# Estimates from a network trained on simulations (not first-principles results)

With ML-r²SCAN+rVV10, we obtain for CsCdZnBr₅ [C2/c] a hole mass (along c) of 2.79 m_e.
Calculations on NH₄ErSbO₄F [Cc] with ML-r²SCAN and r²SCAN+rVV10 yield a reflectance below the gap of 0.077.
With ML-r²SCAN+U, we obtain for Ra5SrLa2Fe4O15 [Cc] a distance to the next valence band of its spin of 0.001 eV.
With ML-DFT (r2SCAN), we obtain for Sc₂Zn₂GePd₈Rh [P1̄] a permittivity at 633 nm (ε2) of 22.0.